ZnO(000-1) with a V3Ge overlayer | ML-DFT (r2SCAN) | interface energy -1.16 J/m²
c-BN(110) with a Gd3Si5 overlayer | ML-DFT (r2SCAN) | interface energy 2.78 J/m²
Cd2SeTe(001) with a ReB2 overlayer | ML-DFT (r2SCAN) | interface energy 2.53 J/m²
PdGe on Ga2AsP(110) | ML-DFT (r2SCAN) | interface energy 0.88 J/m²
4H-SiC(0001) with an Yb3Si5 overlayer | ML-DFT (r2SCAN) | interface energy 1.99 J/m²
In2AsP(110) with a LaZn overlayer | ML-DFT (r2SCAN) | interface energy -1.90 J/m²
BP(001) with an YC2 overlayer | ML-DFT (r2SCAN) | interface energy 0.20 J/m²
GaN(10-10) with a TiCu2Al overlayer | ML-DFT (r2SCAN) | interface energy 0.76 J/m²
CdZnTe2(001) with a Nb2AlC overlayer | ML-DFT (r2SCAN) | interface energy 0.50 J/m²
AlN(000-1) with a ScPt3 overlayer | ML-DFT (r2SCAN) | interface energy 1.76 J/m²
ZnO(10-10) with a ZrC overlayer | ML-DFT (r2SCAN) | interface energy -1.42 J/m²
Pd5B2 on Si(001) | ML-DFT (r2SCAN) | interface energy 0.00 J/m²